Output of a DFT surrogate (not calculations):

[ML-r²SCAN+rVV10] Ta₂IrTe₆(101̄) surface in C2/m: work function = 4.89 eV
[ML-DFT (r2SCAN)] Sr₃VSb₃(001) surface in Cmce: work function = 3.23 eV
[ML-DFT (r2SCAN)] Zr₅N₆(001) surface in Cmcm: work function = 3.88 eV
[ML-DFT (r2SCAN)] Ta3AgC2O2 in R-3m, (01-12) surface: work function = 4.06 eV